crystal; method; remark; result
cubic NiAl(110) grown on rhombohedral SmSI(0001); ML-r²SCAN+rVV10; this method failed a lab check; interface separation energy 0.2 J m-2
Ag(110)/1L GaS contact; ML-r²SCAN+rVV10; -; energy per unit area to separate the interface into unrelaxed slabs 0.5 J m-2